These calculated values have been blurred a little, so none is exact

compound; space group; system; functional; remark; result
corundum (Al2O3); -; Cl on O's site next to Zr on Al's site; approximate HSE06; "Cl_O–Zr_Al(-1) has rearranged away from the named sites; the host may rearrange around Cl_O–Zr_Al(-1); Cl_O–Zr_Al(-2) has rearranged away from the named sites; the host may rearrange around Cl_O–Zr_Al(-2)"; transition level below conduction band (-1/-2) -0.25 eV
4H-SiC; -; C-site S paired with Si-site vanadium; approximate HSE06; -; E_CBM - E(+2/+1) 2.35 eV
bixbyite In2O3; Ia-3; complex of a N_O substitution and Zr in place of one In atom; approximate HSE06; N_O–Zr_In(+3) has rearranged away from the named sites; +3/+2 thermodynamic level below the CBM 2.15 eV
monoclinic HfO2; P21/c; Lu on the Hf site paired with a N atom occupying an O site; approximate HSE06; "the host may rearrange around Lu_Hf–N_O(+4); the host may rearrange around Lu_Hf–N_O(+3)"; ε(+4/+3) measured down from the conduction band edge 5.09 eV
cubic Y2O3; Ia-3; Si_Y substitution beside germanium replacing an yttrium atom; approximate HSE06; the host may rearrange around Ge_Y–Si_Y(+4); ε(+4/+3) measured down from the conduction band edge 5.23 eV
rhombohedral LaAlO3; R-3c; Al vacancy directly beside the N-on-O substitution; approximate HSE06; -; charge transition level (+2/+1) below the conduction band minimum 3.66 eV
rock-salt MgO; -; Na in place of one Mg atom paired with Ti substituting for Mg; approximate HSE06; -; +1/0 thermodynamic level below the CBM 2.96 eV
zinc-blende GaAs; F-43m; nearest-neighbour configuration of a vacancy on the As sublattice and the Ga_As substitutional defect; approximate HSE06; Ga_As–v_As can rearrange into a lower defect; distance of the 0/-1 level below the conduction band 1.38 eV
zircon, ZrSiO4; -; F_O-V_O pair; approximate HSE06; -; +1/-1 transition level relative to the CBM (downward) 0.9 eV
Hf0.5Zr0.5O2 in hafnia's polar orthorhombic form, with Hf and Zr in alternate (001) planes; -; vacancy left by a missing O atom directly beside C at a site normally held by O; approximate HSE06; -; E_C − ε(0/-2) 1.41 eV
cubic diamond (C); -; Be atom occupying a C site; approximate HSE06; -; CBM-referenced depth of ε(+1/0) 4.85 eV